# Output of a DFT surrogate for known or invented materials (not simulated directly)

- tetragonal KNa2GaO4 in I-42d: ML-r2SCAN+U hole mass 7.8 m_e
- orthorhombic Y3MnO7 in C2221: ML-r2SCAN+U predicted band gap 0.21 eV
- amorphous SiO2–HfO2 dielectric stack incorporating a layer of Sr–Sn–O with cation fractions of 50% Sr and 50% Sn: ML-r2SCAN meta-GGA (remark: a learned potential made the glass; this method failed a lab check; the HfO2 is largely crystalline) threshold shift -0.636 V
- interface of K0.5Na0.5TaO3 with SrHf0.75Ti0.25O3 (substrate: SrHfO3(001)): an ML model of a dielectric-dependent hybrid + spin-orbit coupling (remark: this method failed a lab check) electron barrier from the first layer into the second 0.88 eV
- orthorhombic MgY2O4 in Pnma, (001) facet: ML-RPBE adsorption energy of H by RPBE 1.14 eV
- rhombohedral aluminium orthoborate in R-3c: ML-HSE06, on the structure from r2SCANh electronic permittivity in HSE06 2.95
- Zn5SiAs2S12 in P1, temperature: 300: ML-r2SCAN+rVV10 mean lattice thermal conductivity with one isotope of each element at 300 K by the Boltzmann equation in r2SCAN 4.1 W/(m K)
- YPt2/diamond (111) contact: ML-r2SCAN with HSE06 band edges (remark: this method failed a lab check) electron barrier 4.12 eV
- FrGdS2 in R-3m, at 300 K: ML-r2SCAN+rVV10 isotopically pure lattice thermal conductivity 3.4 W/(m K)
- I-43m Li3NbO4(110) on F-43m ZnS(110): ML-r2SCAN+rVV10 with HSE06 band edges valence offset (film less substrate) -1.74 eV
- CuZn2AlSe4 in I-42m: ML-r2SCAN meta-GGA electronic permittivity 6.73
- monolayer PbI2 on ZrSiS: ML-r2SCAN+rVV10 with HSE06 band edges (remark: this method failed a lab check) electron barrier 0.59 eV
- cubic BaSe (100) contacted by α-Ga (111), coincidence cell 2: ML-r2SCAN+rVV10 with HSE06 band edges (remark: this method failed a lab check) electron barrier 0.72 eV
- cubic Hf2MoFe in Fm-3m, (110) facet: ML-r2SCAN meta-GGA work function 4.32 eV
- amorphous Ge29Sb8Te63: ML-HSE06 hybrid DFT (remark: a learned potential made the glass) predicted gap without tail states 1.19 eV
- Ti3Pt5/CdS (10-10) contact: ML-r2SCAN meta-GGA interface energy 0.76 J/m²